Surrogate-model predictions

Al2O3 in R-3c, migration of interstitial Fe, corundum, charge +4; ML-predicted HSE06; migration barrier 4.09 eV
SiC, W interstitial in charge state +2, 3C; ML-estimated HSE06; rate-limiting migration barrier 2.26 eV
In2O3 in Ia-3, Cl migration by the vacancy mechanism, bixbyite, on O's site, paired with a vacancy of O, charge +1; ML-estimated r2SCAN; long-range migration barrier 2.49 eV
Si3N4 in P63/m, As atom at an interstitial site [+3], β-phase; ML-estimated r2SCAN; migration enthalpy 0.24 eV
CdTe in F-43m, Be(i), q = +2, zinc-blende; ML-predicted r2SCAN; migration barrier 0.66 eV
ZnSe in F-43m, +1 state of Fe in interstitial configuration, zinc-blende; ML-HSE06; hopping barrier for long-range diffusion 0.37 eV
ZrO2 in P21/c, Ru migration by the interstitial mechanism, monoclinic, charge +2; estimated r2SCAN; migration energy 3.6 eV
BAs in F-43m, Ge migration by the interstitial mechanism, zinc-blende, charge +1; ML-r2SCAN; long-range migration barrier 1.73 eV